{"compound": "RbZnNpTe3", "space_group": "Cmcm", "system": "Fe replacing Zn (FeZn), optimal growth conditions for forming the defect", "method": "ML-r²SCAN+rVV10 with HSE06 band edges", "remark": "further charges may be stable", "formation energy with Fermi level in mid gap [eV]": 0.2}
{"compound": "Ca7MgMo8O32", "space_group": "I-4", "method": "ML-r²SCAN+U and HSE06", "static dielectric constant": 12}
{"compound": "Ca10HfN8 (411)", "space_group": "I4/mmm", "method": "ML-r2SCAN", "ionization energy [eV]": 2.2}
{"compound": "MgBe3Te4", "space_group": "P-43m", "system": "Li replacing Mg (LiMg)", "method": "ML-HSE06", "remark": "further charges may be stable", "transition level above valence band (0/-1) [eV]": 0.2}
{"compound": "LuY3O6", "space_group": "C2", "system": "Mg on Lu's site", "method": "ML-HSE06", "remark": "further charges may be stable", "transition level above valence band (0/-1) [eV]": 0.9}
{"compound": "ScCoGa6", "space_group": "P4/mmm", "system": "(001) surface", "method": "ML-r²SCAN+rVV10", "surface energy [J/m2]": 1.2}
{"compound": "1L-phosphorene supported on Sb(0001)", "method": "ML-r²SCAN+rVV10 with HSE06 band edges", "remark": "this method failed a lab check", "electron barrier [eV]": 0.5}
{"compound": "BiRhF6", "space_group": "C2", "method": "ML-r²SCAN+rVV10", "hole mass [m_e]": 5}
{"compound": "tetragonal BaZrN2(001)/tetragonal AlInP2(112) [zincblende (110)] interface", "method": "ML-r²SCAN+rVV10 with HSE06 band edges", "valence offset (film less substrate) [eV]": 1.3}
{"compound": "amorphous Ge10Te43Se47 (at.%)", "method": "ML-r²SCAN+rVV10", "remark": "a learned potential made the glass", "Young's modulus [GPa]": 16}
{"compound": "amorphous SiO2–HfO2 (67 mol% SiO2, 33 mol% HfO2)", "method": "ML-r²SCAN+rVV10", "remark": "a learned potential made the glass", "formation energy [eV/atom]": -3.2}
{"compound": "Na2ZnSi5", "space_group": "I-42d", "system": "(101) surface", "method": "ML-r²SCAN+rVV10", "surface energy [J/m2]": 0.8}
{"compound": "amorphous (SiO2)0.529(B2O3)0.176(GeO2)0.165(SrO)0.129", "method": "ML-r²SCAN+rVV10", "remark": "a learned potential made the glass", "formation energy [eV/atom]": -2.7}
{"compound": "SiNi2Sn", "space_group": "Fm-3m", "method": "ML-r2SCAN", "plasma frequency [eV]": 6.1}
{"compound": "Rb2KAsS4", "space_group": "I-42m", "method": "ML-r²SCAN+rVV10", "mean electron effective mass [m_e]": 0.8}
{"compound": "AgCd2GaS4", "space_group": "Pmn21", "system": "B replacing Ga (BGa)", "method": "ML-HSE06", "remark": "further charges may be stable", "transition level above valence band (+1/0) [eV]": 0.0}